| Crystal | Space group | System | Method | Remark | Result |
|---|---|---|---|---|---|
| amorphous Hf21.3La9.8Ti3.8O65 | - | - | ML-r2SCAN with HSE06's shift | a learned potential made the glass; this method failed a lab check | predicted Tauc gap 4.6 eV |
| Bi3ScO6 | R-3 | Zr on Sc's site | ML-DFT-HSE06 | further charges may be stable | transition level above valence band (+1/0) 3.0 eV |
| Na2MgGe | Cmcm, no. 63 | - | ML-DFT-HSE06 | - | predicted band gap 0.1 eV |
| Cs2Te3 | Cmc2_1, no. 36 | fluorine-on-tellurium substitution | ML-DFT-HSE06 | further charges may be stable | transition level above valence band (+1/0) 0.5 eV |
| Ba2WO2N2 | C2/m, no. 12 | (26-1)-oriented surface | ML-DFT-r2SCAN | - | ionization potential 4.1 eV |
| amorphous Al28.9Y5.5Si4.7O60.9 | - | - | ML-r2SCAN+rVV10 | a learned potential made the glass | formation energy -3.3 eV/atom |
| amorphous As43Al30Te27 | - | - | ML-r2SCAN with HSE06's shift | a learned potential made the glass; this method failed a lab check | predicted Tauc gap 1.3 eV |
| Ca2LaNi | Cmcm, no. 63 | - | ML-DFT-r2SCAN | - | plasma frequency 2.3 eV |
| Mg5Ag2Sb4 | P-42m, no. 111 | - | ML-r2SCAN+rVV10 | - | mean electron mass 0.23 electron masses |
| SrAg2S2 | C2/m | (001) surface | ML-DFT-r2SCAN | - | ionization potential 5.2 eV |
| AgZn2GaO4 | I-42m, no. 121 | chromium-on-gallium substitution | ML-r2SCAN with HSE06 band edges | further charges may be stable | transition level above valence band (+1/0) 1.5 eV |
| Rh7ZnB4 | Amm2, no. 38 | (311)-oriented surface | ML-DFT-r2SCAN | - | surface energy 2.1 J/m² |
| Ce4Ta5Mn2C5 | I-42m, no. 121 | - | ML-r2SCAN+rVV10 | - | shear modulus 69 GPa |
| Sr4Ga6O13 | I-43m | Ga migration by the vacancy mechanism, charge: 1, path: the easiest | ML-HSE06 on a learned potential's paths | - | migration barrier 1.5 eV |
| Ge | P6_3/mmc, no. 194 | dilute In solute | ML-DFT-r2SCAN | - | heat of solution from its element 0.9 eV |
| In0.25Ga0.75As/ZnS0.5Se0.375Te0.125 heterostructure on InP(001) | - | - | ML-HSE06+SOC | this method failed a lab check | hole barrier from the first layer into the second 0.7 eV |